Machine-learning estimates, not calculations

compound  functional  remark  W<sub>sep</sub> [J/m2]
Al(001) on Sr-ended SrHfO3(010) (orthorhombic perovskite structure)  surrogate r2SCAN+rVV10  this method failed a lab check: a work of adhesion's change between two substrates  1
Fd-3m YNi<sub>2</sub>(100) on Pm-3n Mo<sub>3</sub>Ge(111)  surrogate r2SCAN+rVV10  -  3.7